Properties predicted by machine learning for materials that may not exist:

According to an ML model of a dielectric-dependent hybrid with spin–orbit coupling, BaTiO3/LaGa0.75In0.25O3 on SrTiO3(001) (remark: this method failed a lab check) has a hole barrier from BaTiO₃ into LaGa₀.₇₅In₀.₂₅O₃ of 0.4 eV. At the ML-r2SCAN and r2SCAN+rVV10 level, Mg(OF)Cl·2H₂O in P4/nmm shows an optical dielectric constant of 2.3. According to ML-HSE06, Li₆ScCrFe₃Cl₁₈ in I4̄2m has a predicted band gap of 2.4 eV. According to ML-r2SCAN, nickel iridium boride (Ni₃IrB) in R3̄m has a modulus of rigidity of 80 GPa. According to ML-PBEsol, strontium chromium oxide (Sr₃CrO₆) in Cmc2₁ has an enthalpy of formation of -2.5 eV atom⁻¹. At the ML-r2SCAN with HSE06 band edges level, substitutional magnesium on the aluminum site (Mg_Al) in scandium aluminum nitride (ScAl₇N₈) in Cm (remark: further charges may be stable) shows a (-1/0) level relative to the valence band maximum of 1.0 eV. According to ML-r2SCAN, the (111) surface of YRh2GaGe in I4mm has an E_vac − EF of 4.2 eV. According to ML-PBEsol, lanthanum silicide (LaSi₁₀) in P6₃/mmc has a resistivity ρ at 300 K of 20 micro-ohm cm. According to ML-r2SCAN+rVV10 with HSE06 band edges, the CoSi(100) (P2₁3)/SiGe(110) (F4̄3m) interface (remark: this method failed a lab check) has an n-type Schottky barrier height of 0.8 eV. According to ML-r2SCAN with HSE06's shift, amorphous La76Ti24 oxide (remark: a learned potential made the glass; this method failed a lab check) has a predicted E_Tauc of 4.7 eV. According to ML-r2SCAN with HSE06's shift, amorphous TiO₂-BaO (27 mol% BaO, balance TiO₂) (remark: a learned potential made the glass; this method failed a lab check) has a predicted E_Tauc of 4.3 eV. At the ML-r2SCAN level, the (100) surface of Cs2BaTiS5 in P21 (from the bulk band edges) shows an E_vac − E_VBM of 3.7 eV. According to ML-HSE06 with spin–orbit coupling, the junction between In₀.₅₆₂₅Al₀.₄₃₇₅As₀.₆₂₅P₀.₃₇₅ and In₀.₄₃₇₅Al₀.₄₃₇₅Ga₀.₁₂₅As₀.₈₇₅P₀.₁₂₅ on GaAs(001) (remark: this method failed a lab check) has an electron barrier from In₀.₅₆₂₅Al₀.₄₃₇₅As₀.₆₂₅P₀.₃₇₅ into In₀.₄₃₇₅Al₀.₄₃₇₅Ga₀.₁₂₅As₀.₈₇₅P₀.₁₂₅ of -0.1 eV. According to ML-r2SCAN, NbOCl in R3m has a high-frequency dielectric constant ε∞ (r2SCAN) of 7.8. At the ML-r2SCAN level, amorphous Hf71Zr22Sn7 oxide (remark: a learned potential made the glass) shows a static dielectric constant of 20. At the ML-HSE06, on the structure from r2SCAN+U level, CrP2O6 in C2/c shows an optical dielectric constant of 2.7. At the ML-r2SCAN+rVV10 level, amorphous Sn66Al24Si10 oxide (remark: a learned potential made the glass) shows an energy of formation of -2.1 eV atom⁻¹. According to ML-r2SCAN, amorphous In49Sn39Ga12 oxide (remark: a learned potential made the glass) has a static dielectric constant of 15. At the ML-r2SCAN+rVV10 with HSE06 band edges level, I4/mmm NbPd3(101) on P63cm YInO3(11-20) (remark: this method failed a lab check) shows an n-type Schottky barrier height of 0.2 eV. At the ML-r2SCAN level, In₁₁Mn₄ intermetallic in P4₂/mnm shows a predicted band gap of 0.0 eV. According to ML-r2SCAN, the W host with Mn solute at T = 550 K has a grain-boundary segregation free energy ΔG_seg of -0.7 eV. According to ML-r2SCAN, magnesium molybdate in P1̄ has an enthalpy of formation of -2.5 eV atom⁻¹. At the ML-r2SCAN with HSE06 band edges level, CoSi2 on H-terminated diamond(001) (remark: this method failed a lab check) shows an n-type Schottky barrier height of 4.9 eV. According to ML-r2SCAN, Zn₃Sn on HfO₂, with 4.5 interfacial O atoms per nm² (remark: a learned potential made the glass; this method failed a lab check) has a WF_eff of 4.5 eV. At the ML-r2SCAN+rVV10 level, Ra₂LiTlBi₂ intermetallic in Ibam shows a CBM effective mass of 0.4 m₀. According to ML-r2SCAN+rVV10, the (010) face of barium zinc indium phosphide (Ba₂ZnIn₂P₄) in C2/m (from the bulk band edges) has an E_vac − E_VBM of 3.9 eV. According to ML-r2SCAN, LiAg2VO4 in P42/mcm (at 300 K) has a κL (isotopically pure) of 1.8 W m⁻¹ K⁻¹. At the ML-r2SCAN level, the (011̄2) face of vanadium carbide (V₃C₂) in R3̄c shows a specific surface energy of 2.6 J/m^2. According to ML-r2SCAN, the (202̄3) face of Ni₃Be intermetallic in P6₃/mmc has a specific surface energy of 2.4 J/m^2. According to ML-r2SCAN+rVV10, W(110) on ZnTiO3(10−14) (ilmenite structure) (remark: this method failed a lab check) has an ideal work of separation (W_sep) of 2.1 J/m^2. At the ML-r2SCAN level, Ir and Sn on each other's sites in Ca3Ir4Sn4 in I-43m (charge: 0) shows an E_f (close antisite pair) of 2.2 eV. At the ML-r2SCAN on a learned potential's paths level, O migration by the vacancy mechanism in Gd3In5O12 in Ia-3d (charge: -2, path: the easiest) shows a diffusion energy barrier of 0.6 eV.